Within an ML model of the study of adsorption in HSE06 (starting from r2SCAN's structures), a (0 1 0) slab of FePd<sub>5</sub> in Cmmm is found to have an adsorption energy of Cl by HSE06 of -0.78 eV.